Estimates, from a fitted model

# ML-estimated bulk modulus [GPa]; ML-estimated melting point [K]; ML-estimated energy of formation [eV per atom]; ML-estimated total thermal conductivity [W/(m K)]; ML-estimated atomic volume [Å³]
C3 Eu1 F6 is 20.2, 565, -2.17, 1.5, 13.86
NdVAsO0.9F0.1 is 100, 1954, -2.12, 3.8, 17.11
Ru1 Sb3 is 103, 1266, -0.23, 4.7, 23.6
BaMnTeS5 is 32.4, 994, -0.95, 0.9, 24.7
TbGeIn is 69, 1421, -0.67, 15, 22.9
Bi1 O1 S1 Zn1 is 68, 1178, -1.00, 1.4, 18.53
Ti0.81Pt1.19 (Pmma) is 214, 1902, -0.91, 9, 15.35
Cr2 Ge1 O4 is 133, 1740, -2.06, 3.6, 11.15
O6 Pb1 Te2 is 83, 1157, -1.21, 1.7, 13.86
H6 I2 N2 Sr1 is 17.7, 672, -0.77, 1.2, 17.25
Na1 O8 S2 Y1 is 60, 1106, -2.32, 2.8, 12.62
Er2Zr4N6C is 210, 2767, -1.81, 13, 12.52
Na2 O2 Pb1 is 37.1, 1014, -1.40, 2.1, 17.03
S1 Sb12 is 37.9, 713, -0.05, 6.3, 29.6
Sr2CaO4 is 91, 1738, -2.79, 2.3, 15.50
F3 Pb1 is 46.0, 783, -2.15, 1.2, 14.48
Mn4 P12 Tm1 is 137, 1486, -0.51, 6.6, 14.24
Ca1 Fe8 Hf3 is 139, 1754, -0.19, 13, 14.82
PrNi0.7663Pt0.0237Bi1.98 is 74, 1337, -0.66, 9, 25.7
Mg1 O4 Si1 Sr1 is 100, 1959, -3.34, 2.3, 12.96
Co1.76Sb1.24O4 is 95, 1412, -1.44, 3.3, 12.50
Nb1 O4 Tm1 is 177, 2084, -3.46, 2.9, 12.03
Li3BiS3 is 30.9, 1022, -1.06, 0.9, 19.65
Ta0.3W0.7B is 342, 3047, -0.54, 41, 10.43
CdHg is 41.3, 412, -0.05, 51, 21.9
O11 Ta2 W2 is 66, 1639, -2.56, 4.5, 15.72
Ta4.77Te3.5Se0.5 is 61, 1802, -0.38, 2.4, 22.8
GdPt3Si0.264Sn0.176 is 184, 1978, -0.95, 11, 17.65
B1 F6 Mn1 Sr1 Ti1 is 64, 1232, -3.22, 1.6, 13.38
Al1 Gd1 (R-3m, No. 166) is 61, 1553, -0.48, 11, 24.2
ordered GeS0.8Se0.2 is 38.0, 874, -0.34, 1.4, 21.0
Ca0.23Pd0.77Te2 is 63, 1078, -0.49, 10, 25.6